Estimates for ideal, clean interfaces

estimated r2SCAN+rVV10 gives 1T-PtTe2(0001)/tetragonal SnF4(001) (remark: this method failed a lab check: work of separation) a work of separation W_sep of 0.2 J/m2.
estimated r2SCAN+rVV10 gives orthorhombic ScAlN2(010) [wurtzite (10-10)]/cubic Ca3SnO(110) a work of separation W_sep of 1.4 J/m2.
estimated r2SCAN+rVV10 predicts that rock-salt ErAs(100)/1:2 ordered perovskite Ba3MgNb2O9(01-11) (remark: this method failed a lab check: work of separation) has a work of separation W_sep of 1.8 J/m2.
estimated r2SCAN+rVV10 gives Na(110) deposited on LiTaO3(10−10) (remark: this method failed a lab check: a work of adhesion's change between two substrates) a work of separation W_sep of 0.8 J/m2.
estimated r2SCAN+rVV10 predicts that Ag(111) deposited on NiSi(111) (remark: this method has passed no lab check, and failed one on pairs that react) has a work of separation W_sep of 2.2 J/m2.
estimated r2SCAN+rVV10 gives TiN(001) deposited on Mg-terminated KMgF3(001) (remark: this method failed a lab check: a work of adhesion's change between two substrates) a work of separation W_sep of 0.6 J/m2.
estimated r2SCAN+rVV10 predicts that cubic TbHg(100)/hexagonal Nb2AlC(0001) has a work of separation W_sep of 3.3 J/m2.
estimated r2SCAN+rVV10 predicts that cubic AcH2(110)/A15 Nb3Au(110) has a work of separation W_sep of 2.1 J/m2.
estimated r2SCAN+rVV10 predicts that Nb(110) deposited on RuO2(100) (remark: this method has passed no lab check, and failed one on pairs that react) has a work of separation W_sep of 4.9 J/m2.
estimated r2SCAN+rVV10 gives fcc Rh(111)/kagome CoSn(20-21) a work of separation W_sep of 3.8 J/m2.
estimated r2SCAN+rVV10 predicts that Fm-3m VN(100) on P6/mmm ZrB2(11-20) has a work of separation W_sep of 2.9 J/m2.
estimated r2SCAN+rVV10 predicts that cubic ZnS(100)/orthorhombic NaAlF4(010) has a work of separation W_sep of 0.5 J/m2.